Please note that all values here are machine-learned estimates of the indicated method's results, not actual calculations or measurements. Some random noise has been added.

The short answer is that the ML-estimated r2SCAN work of adhesion (energy per area to part the interface into relaxed surfaces, leaving the impurity where the energy is lower) for a film of Ga(010) on MgF2(100) with aluminum at an areal density of 12.5 nm^-2 at the interface (remark: not checked against measurements) is about 0.4 J/m².
For the Mo(110)-on-LaAlO3(10-10) interface carrying 2.9e14 atoms/cm² of silicon (remark: this method failed a lab check: a work of adhesion's change between two substrates), the relaxed separation energy per unit area expected from ML-estimated r2SCAN+rVV10 is 1.36 J/m².
For the relaxed adhesion energy (work per area to split the interface, minimized over which surface keeps the impurity) of NbC(110) covered first with nitrogen at 10.1 atoms per nm² and then with Au(111) (remark: this method has passed no lab check, and failed one on pairs that react), ML-estimated r2SCAN+rVV10 yields 0.2 J/m².
In the case of Pd(001) on rutile-type TiO2(110) with titanium impurities at 1.1e15 cm⁻² where the two meet (remark: not checked against measurements), the relaxed work of adhesion from ML-estimated r2SCAN is about 3.4 J/m².
The ML-estimated r2SCAN+rVV10 prediction for the work of separation of Ti(0001) deposited over an amount of zirconium equivalent to 1/2 ML on ZnF2(100) (remark: this method has passed no lab check, and failed one on pairs that react) is about 2.51 J/m².
If you need the relaxed separation work (lower of the values for leaving the impurity on the film or on the substrate) for Cu(001) on TiC(110) with an amount of hydrogen equivalent to 0.92 ML trapped beneath the film (remark: this method has passed no lab check, and failed one on pairs that react), ML-estimated r2SCAN+rVV10 gives 1.8 J/m².
The short answer is that the ML-estimated r2SCAN relaxed separation work for Ag(111) bonded to MoO2(010) with 0.87 ML of chlorine in between (remark: not checked against measurements) is about 0.81 J/m².
In ML-estimated r2SCAN+rVV10, the relaxed separation work (lower of the values for leaving the impurity on the film or on the substrate) associated with the CuAu(101)/Ru-terminated RuSi(111) boundary decorated with 2.9e14 boron atoms per square centimetre (remark: this method has passed no lab check, and failed one on pairs that react) is about 2.7 J/m².
The ML-estimated r2SCAN value of the work of separation for Al3Sc(111)/4H-type SiC(11-20) with 6.5 atoms of manganese per square nanometre between film and substrate (remark: not checked against measurements) is about 3.11 J/m².
The ML-estimated r2SCAN+rVV10 data give the relaxed separation work (lower of the values for leaving the impurity on the film or on the substrate) for the Ni(111)/N-terminated ε-TaN-type TaN(11-21) interface with 14.3 atoms/nm² of carbon (remark: this method has passed no lab check, and failed one on pairs that react) as about 2.2 J/m².
